Output of a DFT surrogate for known or invented materials (not simulated directly)

ML-r²SCAN run on Y4BeAl4Ni (Pmmm) finished: Young's modulus = 120 GPa